Estimates from a network trained on simulations for materials that may not exist (not first-principles results):

ML-r2SCAN with HSE06 band edges predicts that TiSi2/N-terminated diamond(111) (remark: this method failed a lab check) has an electron barrier height of 1.67 eV. ML-r2SCAN with HSE06 band edges predicts that TiC/3C-SiC(110) (remark: this method failed a lab check) has an electron barrier height of 0.27 eV. ML-r2SCAN with HSE06 band edges predicts that PtSi/BAs(001) (remark: this method failed a lab check) has an electron barrier height of 1.41 eV. ML-r2SCAN with HSE06 band edges predicts that Y2Au/Si(111) (remark: this method failed a lab check) has an electron barrier height of 0.24 eV. ML-r2SCAN with HSE06 band edges predicts that ScAu/H-terminated diamond(111) (remark: this method failed a lab check) has an electron barrier height of 4.42 eV. ML-r2SCAN with HSE06 band edges predicts that LaZn/c-BN(001) (remark: this method failed a lab check) has an electron barrier height of 3.64 eV. ML-r2SCAN with HSE06 band edges predicts that ZrZn/c-BN(110) (remark: this method failed a lab check) has an electron barrier height of 3.15 eV. ML-r2SCAN with HSE06 band edges gives Zr2Rh/3C-SiC(100) (remark: this method failed a lab check) an electron barrier height of 0.42 eV.